Output of a DFT surrogate for possibly hypothetical materials (not first-principles results)

| formula | space group | theory | T_lum (film thickness 10 nm) [%] |
|---|---|---|---|
| Ba₁₆Ni₇GePdAu₇ | I4/mmm | ML-r2SCAN | 38.2 |